{"formula": "Ta2Zn6BAs2", "sg": "#166", "xc": "ML-r2SCAN meta-GGA", "interband ε_2 at 0.75 eV": 17.8}
{"formula": "ZrSc3Mn2NbB10", "sg": "#111", "xc": "ML-r2SCAN meta-GGA", "interband ε_2 at 0.75 eV": 34.1}
{"formula": "Zr2MgNi3Ga4", "sg": "#115", "xc": "ML-r2SCAN meta-GGA", "interband ε_2 at 0.75 eV": 42.7}
{"formula": "Cr3Rh3Ir2", "sg": "#71", "xc": "ML-r2SCAN meta-GGA", "interband ε_2 at 0.75 eV": 81}